Predictions of a model fitted to DFT for materials that may not exist (not calculations).

- TlLi2LaS4 (No. 121): ML-HSE06 estimated band gap 2.52 eV
- Li10MnFe6(VO4)(PO4)7 (No. 1): ML-r2SCAN+U bulk modulus 85 GPa
- non-crystalline lead-carbon (48 at.% Pb and 52 at.% C): ML-r2SCAN (remark: a learned potential made the glass) density 7.63 g/cm³
- Sr3GaN3 (No. 87): ML-HSE06 electronic permittivity 5.46
- MnIr (110) (P4/mmm)/BaO2 (001) (I4/mmm) interface: ML-r2SCAN+rVV10 with HSE06 band edges (remark: this method failed a lab check) electron barrier 2.98 eV
- Ti-terminated Ti2SnC (0001) (211 MAX structure)/Bi (0001) interface: ML-r2SCAN+rVV10 (remark: this method failed a lab check) work of separation 1.96 J/m²
- In2GaAlO6 (No. 33): ML-HSE06 estimated band gap 3.68 eV
- Tm3MgIr4 (No. 166), (10-17) surface: ML-r2SCAN work function 3.70 eV
- Hf3Sc3Cu2Ru8Au2 (No. 216), Ru vacancy migration, path: the easiest: ML-r2SCAN on a learned potential's paths migration barrier 2.05 eV
- TiSi2 (010) (C54 structure)/CuZn (110) interface: ML-r2SCAN+rVV10 (remark: this method failed a lab check) work of separation 2.68 J/m²
- K2NaScAs2 (No. 8): ML-r2SCAN and r2SCAN+rVV10 static dielectric constant 10.5
- V3Mo2B6 (No. 65), (221) surface: ML-r2SCAN surface energy 2.85 J/m²
- GaB2InO4 (No. 46): ML-r2SCAN electronic permittivity 5.15
- AgSnGe2O7 (No. 5): ML-r2SCAN mean electron effective mass 8.3 electron masses
- Cs4BaUCu2I14 (P2/c): ML-DD-r2SCANH with spin-orbit coupling estimated band gap 2.23 eV
- glassy Li0.41Ga0.36W0.23O1.435: ML-r2SCAN+rVV10 (remark: a learned potential made the glass) formation energy -2.18 eV/atom